Approximate values: calculated results with some random noise added.

For 1L-Mo0.75W0.25S2/1L-MoTe2 (remark: this method failed a lab check: barrier for holes), we find the approximate r2SCAN+rVV10 with HSE06 band edges valence-band offset (MoTe2 minus Mo0.75W0.25S2) to be 0.99 eV.
In this work, the work of separation with slabs frozen at the interface geometry for crystalline Ta3YN4 in contact with Al2O3 (remark: a learned potential made the glass) at the approximate DFT-r2SCAN level is 1.00 J m-2.
The approximate DFT-r2SCAN functional places the band offset shift (Ge − Si) for Pb_Ge or Pb_Si at the Ge/Si(001) interface (1.69 × 10¹⁴ atoms per square centimeter) at -0.04 eV.
The approximate DFT-HSE06 number for the energy of segregation to the interface from within GaAs of Al- or Ga-site Zn at the Al0.5Ga0.5As-on-GaAs(001) interface (1.56 × 10¹⁴ atoms per square centimeter) is 0.0 eV.
This section concerns the vacancy-Se pair (Va_Ga–Se_As) in zinc blende gallium monoarsenide (F-43m, #216), whose (-/2-) defect level above the top of the valence band in approximate DFT-r2SCAN is about 0.04 eV.
For a system consisting of the B-doped a-Ti0.33Si0.67/Si contact (sample 4, dopant on Si site 4 in plane 5, with 4 Si neighbors), the approximate r2SCAN (VASP, relaxed) Φ_Bn shift is about 1.11 eV.
This section concerns the H-Zn pair (H_i–Zn_Al) in corundum (aluminum(III) oxide), whose pairing energy ((Zn_Al-H_i)⁺ formed from Zn_Al⁰ + H_i⁺, positive = bound) in approximate DFT-r2SCAN is 0.36 eV.
Turning to Ca3AsN (100) covered by AlInP2 (100) [zincblende (110)], the approximate r2SCAN+rVV10 with HSE06 band edges conduction-band offset (AlInP2 minus Ca3AsN) amounts to 1.1 eV.
The approximate DFT-HSE06 functional places the energy of segregation to the interface from within GaAs for interstitial Cu at the AlAs/GaAs(001) interface (1.56 × 10¹⁴ atoms per square centimeter) at -0.2 eV.
Checked the approximate HSE06+SOC conduction-band offset (AlP0.8125Sb0.1875 minus GaAs) for GaAs/AlP0.8125Sb0.1875 on GaAs(001) and got -0.45 eV.
